These calculated values have been blurred a little, so none is exact.

This section concerns Si in place of Al or Ga at the interface of Al0.5Ga0.5As on GaAs(001) (1.56×10¹⁴ per cm²), whose segregation energy (from the interior of Al0.5Ga0.5As) in approximate r²SCAN is 0.01 eV.
The approximate r²SCAN number for the segregation energy (from the interior of Si) of interstitial Na at the Ge/Si(001) interface (0.84·10¹⁴ at./cm²) is -0.2 eV.
The value we adopt for the approximate HSE segregation energy (from the interior of InAs) of H as an interstitial at the interface of InAs on GaSb(001) (1.33×10¹⁴ per cm²) is -0.1 eV.
Within approximate r²SCAN, the segregation energy (from the interior of Al0.25Ga0.75N) for Si in place of Al or Ga at the interface of Al0.25Ga0.75N on GaN(0001) (0.95×10¹⁴ per cm²) comes to about -0.03 eV.
With the approximate HSE functional, the segregation energy (from the interior of Ge) for the GaAs/Ge(001) heterojunction with Pb replacing an interfacial Ge atom (1.55·10¹⁴ at./cm²) works out to about -0.17 eV.
The approximate r²SCAN prediction for the segregation energy (from the interior of Ge) of carbon replacing germanium or silicon at the interface of Si₀.₅Ge₀.₅ grown on (001)-oriented germanium (1.55·10¹⁴ at./cm²) (remark: the alloy is an ordered stand-in) is -0.2 eV.
At the approximate r²SCAN level, the segregation energy (from the interior of In0.5Ga0.5As) for O_As at the In₀.₅Al₀.₅As/In₀.₅Ga₀.₅As(001) interface (1.44·10¹⁴ at./cm²) is about -1.02 eV.
Applied to interstitial F at the In₀.₅Ga₀.₅As/InP(001) interface (0.72·10¹⁴ at./cm²), approximate r²SCAN gives the segregation energy (from the interior of InP) as -0.14 eV.
The segregation energy (from the interior of Ge) for P replacing Ge or Si at the interface between Ge and the Si(001) substrate (1.69·10¹⁴ at./cm²), according to approximate HSE, is -0.28 eV.
Applied to Al replacing Ge or Si at the interface between Ge and the Si(001) substrate (1.69·10¹⁴ at./cm²), approximate HSE gives the segregation energy (from the interior of Ge) as about 0.0 eV.
When Zn replacing Ge or Si at the interface between Ge and the Si(111) substrate (1.95·10¹⁴ at./cm²) is treated with approximate HSE, the segregation energy (from the interior of Ge) is 0.08 eV.
For reference, the approximate r²SCAN segregation energy (from the interior of Si0.5Ge0.5) for indium occupying Ge or Si lattice sites at the interface of Si₀.₅Ge₀.₅ on (111)-oriented silicon (1.95·10¹⁴ at./cm²) (remark: the alloy is an ordered stand-in) is about 0.0 eV.
Estimated segregation energy (from the interior of In0.5Ga0.5P) for B replacing Al, Ga or In at the interface of In₀.₅Al₀.₅P grown on (001) In₀.₅Ga₀.₅P (1.55·10¹⁴ at./cm²) (approximate r²SCAN): -0.06 eV.
